Approximate values: calculated results with some random noise added.

Using approximate hybrid DFT (HSE06), we find that the metastable (5+/4+) defect level above the top of the valence band for a S-for-O substitution next to a Zr-for-Ga substitution in monoclinic gallium oxide (remark: S_O–Zr_Ga(+5) may not be converged; the host may rearrange around S_O–Zr_Ga(+5)) is about 1.64 eV.
With approximate DFT (r2SCAN), the metastable (2+/+) defect level above the top of the valence band for B on Al's site next to C on N's site in wurtzite AlN (P63mc) is 0.35 eV.
Within the approximate DFT (r2SCAN) approximation, the metastable (2−/3−) defect level above the top of the valence band for a N-for-O substitution next to a vacancy on the O sublattice in zircon-type hafnium silicate takes the value about 5.66 eV.
The metastable (0/−) defect level above the top of the valence band obtained with approximate hybrid DFT (HSE06) for N on O's site next to Ti on Hf's site in monoclinic HfO2 (P21/c) is about 1.61 eV.
If approximate DFT (r2SCAN) is used for a C-for-O substitution next to a C-for-O substitution in α-alumina (R-3c, No. 167) (remark: C_O–C_O(+6) may not be converged; a level of C_O–C_O may be missing), the resulting metastable (6+/5+) defect level above the top of the valence band is about 0.80 eV.
